Estimates from a network trained on simulations for possibly hypothetical materials:

With ML-r2SCAN+rVV10, we obtain for melt-quenched amorphous As18Ge19Se63 (remark: a learned potential made the glass) a mean bond length of 2.401 Å.
With ML-r2SCAN+rVV10, we obtain for melt-quenched amorphous In4Se12Si44Te40 (remark: a learned potential made the glass) a mean bond length of 2.485 Å.
Calculations on amorphous Si77C9N8B6 at 2.233 g/cm³ with ML-r2SCAN+rVV10 (remark: a learned potential made the glass) yield a mean bond length of 2.194 Å.
With ML-r2SCAN, we obtain for a-B22Co27Fe45Sr6 (remark: a learned potential made the glass) a mean bond length of 2.522 Å.
With ML-r2SCAN+rVV10, we obtain for amorphous Si38Li37Al25 oxide (remark: a learned potential made the glass) a mean bond length of 1.796 Å.
With ML-r2SCAN+rVV10, we obtain for melt-quenched amorphous P13S8Sn17Te62 (remark: a learned potential made the glass) a mean bond length of 2.765 Å.
Calculations on melt-quenched amorphous WO3-GeO2 (38 mol% GeO2, balance WO3) with ML-r2SCAN+rVV10 (remark: a learned potential made the glass) yield a mean bond length of 1.815 Å.
Calculations on amorphous B48Fe35Zr17 with ML-r2SCAN (remark: a learned potential made the glass) yield a mean bond length of 2.418 Å.